Machine-learning estimates, not calculations

[ML-estimated HSE06] hexagonal La2O3 [P-3m1, #164], Ca(La)-Te(O): pairing energy (positive if bound) for (Ca(La)-Te(O))^{•••} from Ca(La)′ + Te(O)^{••••} = 1.64 eV
[surrogate HSE06] 3C-SiC [F-43m, #216], oxygen–vacancy pair moving on the carbon sublattice, -1 charge state: migration barrier = 3.96 eV
[ML-predicted HSE06] InGaZnO4 [P2/m, #10], Ge(Ga)-Vac(O), ordered alloy phase: pairing energy (positive if bound) for neutral pair from neutral constituents = 0.27 eV
[ML-estimated HSE06] β-Ga2O3 [C2/m], C on Ga's site next to Si on O's site: pairing energy (positive if bound) for neutral pair from neutral constituents = 3.46 eV